None of the values below was calculated or measured; each is a machine-learned estimate of what the named method would yield. Some random noise has been added.

In this work, the pair dissociation energy (energy needed to split the neutral pair into isolated neutral defects) for Ni on the Si sublattice in the first coordination shell of Ca substituting for Si in silicon at the surrogate HSE06 level is 1.8 eV.
The neutral-state binding energy obtained with surrogate HSE06 for one Cr atom in an interstitial position and one C atom in an interstitial position in adjacent positions in the SiGe, ordered as zinc blende (the real alloy is random) lattice is 1.84 eV.
The segregation energy (dopant energy at the best interface site minus that inside the semiconductor) obtained with surrogate r2SCAN for the N_i defect at the interface of Ni3Ge on Si(110) (remark: an idealized interface) is about -1.4 eV.
Evaluating the binding energy (drop in energy from two distant neutral defects to one neutral pair) for the nearest-neighbour pair of one Nb atom in place of a host Si atom and one F atom in place of a host Si atom in silicon with surrogate HSE06 gives 2.6 eV.
